Neural-network predictions (not simulated directly)

A Li dopant on a Sr site (Li_{Sr}) in ZnSr3Ge2S8 (I-4) (under the most favorable growth conditions for the defect) was studied in ML-r2SCAN+rVV10 with HSE06 band edges (remark: further charges may be stable), where its defect formation energy ΔHD,q (q = -1, EF = EV) equals 2.00 eV.

A Ca vacancy defect (Va_{Ca}) in calcium pyrovanadate (C2/m) (under the most favorable growth conditions for the defect) was studied in ML-r2SCAN with HSE06 band edges (remark: further charges may be stable), where its defect formation energy ΔHD,q (q = -1, EF = EV) equals 5.75 eV.

Within ML-r2SCAN with HSE06 band edges, Te on the Cd site (Te_{Cd}) in ordered CdTe0.5S0.5 (Cm) (under the most favorable growth conditions for the defect) (remark: further charges may be stable) is found to have a defect formation energy ΔHD,q (q = -1, EF = EV) of 2.96 eV.

Within ML-r2SCAN with HSE06 band edges, F on Se's site in CaSe (Fm-3m) (in the growth that favours it most) (remark: further charges may be stable) is found to have a defect formation energy ΔHD,q (q = -1, EF = EV) of 4.68 eV.

Within ML-r2SCAN with HSE06 band edges, a Ni dopant on a Sc site (Ni_{Sc}) in ScAgTe2 (P-3m1) (under the most favorable growth conditions for the defect) (remark: further charges may be stable) is found to have a defect formation energy ΔHD,q (q = -1, EF = EV) of 1.10 eV.

A Pm dopant on a Ga site (Pm_{Ga}) in Ga2CuAsS2 (I-4m2) (under the most favorable growth conditions for the defect) was studied in ML-r2SCAN with HSE06 band edges (remark: further charges may be stable), where its defect formation energy ΔHD,q (q = -1, EF = EV) equals 3.62 eV.

Within ML-r2SCAN+rVV10 with HSE06 band edges, a F dopant on a Mg site (F_{Mg}) in ordered Mg0.5Cd0.5Te (Pmn2_1) (under the most favorable growth conditions for the defect) (remark: further charges may be stable) is found to have a defect formation energy ΔHD,q (q = -1, EF = EV) of 2.73 eV.

C on O's site in WO2 (P63/mmc) (in the growth that favours it most) was studied in ML-r2SCAN+rVV10 with HSE06 band edges (remark: further charges may be stable), where its defect formation energy ΔHD,q (q = -1, EF = EV) equals 4.79 eV.

Si on Ga's site in GaAlSb2 (R3m) (in the growth that favours it most) was studied in ML-r2SCAN+rVV10 with HSE06 band edges (remark: further charges may be stable), where its defect formation energy ΔHD,q (q = -1, EF = EV) equals 2.77 eV.

Interstitial H in Cd2Sb2O7 (P3121) (in the growth that favours it most) was studied in ML-r2SCAN with HSE06 band edges (remark: further charges may be stable), where its defect formation energy ΔHD,q (q = -1, EF = EV) equals 4.61 eV.

Within ML-r2SCAN with HSE06 band edges, Ti on Al's site in Al2O3 (C2/m) (in the growth that favours it most) (remark: further charges may be stable) is found to have a defect formation energy ΔHD,q (q = -1, EF = EV) of 6.77 eV.

Within ML-r2SCAN with HSE06 band edges, a S vacancy defect (Vac_{S}) in BeCd3S4 (P-43m) (under the most favorable growth conditions for the defect) (remark: further charges may be stable) is found to have a defect formation energy ΔHD,q (q = -1, EF = EV) of 3.97 eV.